According to ML-r2SCAN, the (0 1 0) face of orthorhombic O4Sr2Zr (space group Pbam) (from the bulk band edges) has an IP of 4.39 eV. According to ML-r2SCAN, the (1 -1 0) face of triclinic C12H12N2O3S (space group P-1) (from the bulk band edges) has an IP of 5.54 eV. According to ML-r²SCAN+rVV10, the (0 1 0) face of monoclinic KOH·4H2O (space group P21/c) (from the bulk band edges) has an IP of 6.06 eV. According to ML-HSE06, the (0 1 0) face of monoclinic As2La2S6 (space group P21/c) (from the bulk band edges) has an IP of 6.07 eV. According to ML-r²SCAN+U, the (0001) surface of Mg11V5O16 (space group R-3m) (from the bulk band edges) has an IP of 3.72 eV. At the ML-r2SCAN level, the (0 0 1) face of monoclinic NaOH·H2O (space group C2/m) (from the bulk band edges) shows an IP of 5.42 eV. According to ML-HSE06, the (11-20) face of trigonal GdF3 (gadolinium fluoride) (space group P-3c1) (from the bulk band edges) has an IP of 10.16 eV. According to ML-r2SCAN, the (11-26) face of rhombohedral Ag5La5O4Se6 (space group R3c) (from the bulk band edges) has an IP of 4.77 eV.